Estimates, from a fitted model

Each compound, then its ML-estimated tensile modulus [GPa]
Si0.91Ti0.09C0.14N0.77 280
YGe2 90
TeV2 110
Ca3La2Cl6O15 45
Zr0.97Y0.03O1.926 230
Sc3AlO 180
Sm2Pb2O7 180
cubic Ni4Sb4.6Ga7.4 (Im-3, no. 204) 100
Sc0.32Sb1.68Te3 50
hexagonal Hf2AlO (P6_3/mmc, no. 194) 210
Rb3CO7 22
NdFeSi2O7 160
Ta2W4O13 270
Ta0.33Mn2.67 210
LuZn2 110
CaAgAs0.75N0.25 100
MgTi4Cu3O12 250
ZrNb4CN4 430
Nb0.1Ta0.9 180
Zr6V5Ge7 220
Cu2Ga0.04Ge0.96Se3 56
PrFe3Cu3Ni4 130
Gd0.99Tm0.01 55
KFeP 57
Sb5InB2 67
Ni4ScC3 180
Ti0.11W0.89C 591
Cr4AgLa0.08Y0.92O14 49
BaB2H14As2 21
CHf4O4Ti 280
Ta0.95V0.05C 513
Ce0.93Bi0.07Co1.85As2 150